The following values are all machine-learning estimates of the named functional's results, rather than calculations or measurements. Some random noise has been added.

According to estimated r2SCAN, the segregation energy for Hf3Ge2 on Si(001) with Cr at an interstitial site at the interface (remark: an idealized interface) equals about -1.9 eV.
For one Zr atom in an interstitial position adjacent to Ba at a site normally held by Ce in CeO2 (Fm-3m), estimated HSE06 gives the binding energy (separated minus paired, all defects neutral) as 3.6 eV.
We report the estimated HSE06 defect binding energy (pair and separate parts all uncharged, positive means bound) for SiGe (F-43m) containing Fe occupying one Si site and In at a site normally held by Si as nearest neighbours as about 0.2 eV.
[estimated r2SCAN+rVV10] The relaxed work of adhesion for the Tl(0001)-on-lithium metasilicate-type Li2SiO3(100) interface carrying P at an areal density of 13.1 nm^-2 (remark: this method failed a lab check: a work of adhesion's change between two substrates) is 0.6 J/m².
When interstitial Zr with the Sb-on-O substitution as its nearest neighbour in θ-Al2O3 is treated with estimated HSE06, the pairing energy (isolated neutral defects minus neutral pair, positive if bound) is 3.8 eV.
Using estimated r2SCAN, we find that the dopant segregation energy (best interface site relative to the semiconductor interior, negative if the interface is preferred) for an extra Co atom between lattice sites at the interface of Si(110) with an overlayer of NiP (relaxed from COD 1537574) (remark: an idealized interface) is -1.7 eV.
For the nearest-neighbour configuration of an interstitial Li atom and an empty C lattice site in 3C-SiC, the estimated HSE06 binding energy (energy released when two neutral defects form a neutral pair) is 1.3 eV.
